Surrogate-model predictions (not simulated directly)

Formula & Symmetry & Case & Functional & Result \\
\hline
KRaLi5SnAs4 & P21/c & temperature: 300 & ML-r2SCAN+rVV10 & lattice contribution to the thermal conductivity at 300 K (directional average, single isotope per element, r2SCAN + BTE) 1.23 W m⁻¹ K⁻¹ \\
Ir1 Nb1 Ti1 & R3m & - & ML-r2SCAN & ω$_{p}$ 3.61 eV \\
Bi1 C6 Cr3 Ga1 Sc3(221) slab & Pmma & - & ML-r2SCAN & work function φ 3.84 eV \\
HfCdGePbS5 & P21 & - & ML-DD-RSH-CAM with spin-orbit coupling & estimated E$_{gap}$ 1.79 eV \\